# Machine-learning estimates (not first-principles results)

Task: estimate the ML-r2SCAN meta-GGA result for crystalline HfAlN2 on ZrO2 (remark: a learned potential made the glass).
Answer: unrelaxed work of separation 3.55 J/m²

Q: What does ML-r2SCAN meta-GGA give for Fe3Re on amorphous HfSiO4 (remark: a learned potential made the glass)?
A: The unrelaxed work of separation is 1.49 J/m².

Task: estimate the ML-r2SCAN meta-GGA result for OsW on HfO2 (remark: a learned potential made the glass).
Answer: unrelaxed work of separation 2.86 J/m²

Task: estimate the ML-r2SCAN meta-GGA result for crystalline VWN2 on HfSiO4 (remark: a learned potential made the glass).
Answer: unrelaxed work of separation 1.27 J/m²

Q: What does ML-r2SCAN meta-GGA give for largely disordered Zr3Zn on HfO2, with 7 interfacial O atoms per nm² (remark: a learned potential made the glass)?
A: The unrelaxed work of separation is 3.45 J/m².

Q: What does ML-r2SCAN meta-GGA give for crystalline Ta3HfN4 on amorphous Al2O3 (remark: a learned potential made the glass)?
A: The unrelaxed work of separation is 1.04 J/m².

Q: What does ML-r2SCAN meta-GGA give for largely disordered Ba3Tc on HfO2 (remark: a learned potential made the glass)?
A: The unrelaxed work of separation is 2.77 J/m².

Task: estimate the ML-r2SCAN meta-GGA result for Ru3Cr on HfSiO4 (remark: a learned potential made the glass).
Answer: unrelaxed work of separation 1.26 J/m²

Task: estimate the ML-r2SCAN meta-GGA result for GaW on HfSiO4, with 2 interfacial O atoms per nm² (remark: a learned potential made the glass).
Answer: unrelaxed work of separation 0.89 J/m²

Task: estimate the ML-r2SCAN meta-GGA result for crystalline TiOs on ZrO2 (remark: a learned potential made the glass).
Answer: unrelaxed work of separation 4.00 J/m²

Q: What does ML-r2SCAN meta-GGA give for crystalline WZrC2 on Al2O3 (remark: a learned potential made the glass)?
A: The unrelaxed work of separation is 1.44 J/m².

Task: estimate the ML-r2SCAN meta-GGA result for crystalline Hf3WC4 on amorphous HfO2 (remark: a learned potential made the glass).
Answer: unrelaxed work of separation 2.05 J/m²

Task: estimate the ML-r2SCAN meta-GGA result for crystalline V3AlN4 on Al2O3 (remark: a learned potential made the glass).
Answer: unrelaxed work of separation 1.42 J/m²

Task: estimate the ML-r2SCAN meta-GGA result for OsAl on amorphous HfO2 with 4.5 O/nm² between them (remark: a learned potential made the glass).
Answer: unrelaxed work of separation 3.33 J/m²

Q: What does ML-r2SCAN meta-GGA give for Ir3Fe on Al2O3 (remark: a learned potential made the glass)?
A: The unrelaxed work of separation is 1.55 J/m².

Q: What does ML-r2SCAN meta-GGA give for PtTa on amorphous SiO2 (remark: a learned potential made the glass)?
A: The unrelaxed work of separation is 1.35 J/m².

Task: estimate the ML-r2SCAN meta-GGA result for Ba3Ag on SiO2 (remark: a learned potential made the glass).
Answer: unrelaxed work of separation 2.73 J/m²

Task: estimate the ML-r2SCAN meta-GGA result for crystalline PdTi on ZrO2, with 7 interfacial O atoms per nm² (remark: a learned potential made the glass).
Answer: unrelaxed work of separation 4.22 J/m²

Task: estimate the ML-r2SCAN meta-GGA result for largely disordered Hf3Ru on HfO2, with 2 interfacial O atoms per nm² (remark: a learned potential made the glass).
Answer: unrelaxed work of separation 4.07 J/m²

Task: estimate the ML-r2SCAN meta-GGA result for crystalline W3Ti on ZrO2, with 7 interfacial O atoms per nm² (remark: a learned potential made the glass).
Answer: unrelaxed work of separation 3.28 J/m²

Q: What does ML-r2SCAN meta-GGA give for Ru3Ta on SiO2 (remark: a learned potential made the glass)?
A: The unrelaxed work of separation is 1.16 J/m².

Q: What does ML-r2SCAN meta-GGA give for crystalline MoNi on HfSiO4, with 7 interfacial O atoms per nm² (remark: a learned potential made the glass)?
A: The unrelaxed work of separation is 1.40 J/m².

Q: What does ML-r2SCAN meta-GGA give for GaPd on Al2O3 (remark: a learned potential made the glass)?
A: The unrelaxed work of separation is 0.76 J/m².

Q: What does ML-r2SCAN meta-GGA give for crystalline Sc3Nb on HfSiO4 (remark: a learned potential made the glass)?
A: The unrelaxed work of separation is 3.76 J/m².